Machine-learning estimates, not calculations

Calculations on NbIr(100) (P4/mmm) on top of TaAs(103) (I41md) with estimated r²SCAN+rVV10 yield an ideal work of separation (W_sep) of 3.6 J/m2.